{"formula": "CoMnFeO4", "sg": "P4122", "xc": "ML-HSE", "ε_inf": 5.4}
{"formula": "TlYSe2", "sg": "C2", "xc": "ML-HSE06+D3", "predicted VBM–CBM gap [eV]": 1.7}
{"formula": "amorphous SiO2/HfO2 with a mixed-oxide dipole layer (75% Nd, 25% Ca)", "xc": "ML-r²SCAN", "remark": "a learned potential made the glass; this method failed a lab check; the HfO2 is largely crystalline", "gate threshold voltage shift [V]": -0.69}
{"formula": "In0.375Ga0.625As/Ga0.625Al0.375P heterojunction, coherently strained to (001)-oriented InAs0.0625P0.9375", "xc": "ML-HSE06 with spin–orbit coupling", "remark": "this method failed a lab check", "conduction band offset Ec(second layer) − Ec(first layer) [eV]": 0.4}